Learned estimates of DFT results for known or invented materials (not simulated directly)

KTlMnBr4 in P21/m, no. 11 by ML-r2SCAN+U+rVV10 => estimated E_g (with SOC) 3.68 eV